| Crystal | Space group | System | Theory | Remark | Result |
|---|---|---|---|---|---|
| orthorhombic Tl2InI3 | Immm | - | ML-r2SCAN+rVV10 | - | predicted band gap 1.75 eV |
| amorphous Al75Ba9B8Si8 oxide | - | - | ML-r2SCAN+rVV10 | a learned potential made the glass | formation energy -3.16 eV/atom |
| a-HfO2 covered by largely disordered TiTl, interfacial oxygen 2 nm⁻² | - | - | ML-r²SCAN | a learned potential made the glass | unrelaxed work of separation 2.92 J/m² |
| cubic Tl5BiS4 | P4132 | at 300 kelvin | ML-r²SCAN | - | isotopically pure lattice thermal conductivity 0.40 W/(m K) |
| orthorhombic Na2HgH4(001) | Fddd | - | ML-r²SCAN | - | ionization energy 5.29 eV |
| orthorhombic Au2O(SeO3)2 | Pba2 | Ni_Au | ML-HSE | further charges may be stable | transition level above valence band (+1/0) 0.24 eV |
| β-Al0.75In0.25GaO3/β-Al0.5Ga1.5O3 on β-Al0.25In0.25Ga1.5O3(−201) | - | - | an ML model of a dielectric-dependent hybrid with spin–orbit coupling | this method failed a lab check | electron barrier from the first layer into the second -0.22 eV |
| LiAlAs4 | F222 | Co on Al's site | ML-r2SCAN+rVV10 with HSE06 band edges | further charges may be stable | transition level above valence band (+1/0) 0.22 eV |
| glassy silicon aluminum yttrium oxynitride (Al/(Si+Al+Y) = 0.3, Y/(Si+Al+Y) = 0.05, N/(N+O) = 0.17) | - | - | ML-r2SCAN+rVV10 | a learned potential made the glass | density 2.78 g/cm³ |
| LiSi8As3 | P21/m | temperature: 300 | ML-r2SCAN+rVV10 | - | mean lattice thermal conductivity with one isotope of each element at 300 K by the Boltzmann equation in r2SCAN 5.4 W/(m K) |
| a-HfO2 covered by TiCa | - | - | ML-r²SCAN | a learned potential made the glass | unrelaxed work of separation 3.16 J/m² |
| Ga0.125In0.875As/In0.1875Al0.75Ga0.0625As0.6875Sb0.3125 heterostructure on In0.375Al0.625As(001) | - | - | ML-HSE06 with spin–orbit coupling | this method failed a lab check | hole barrier from the first layer into the second 0.11 eV |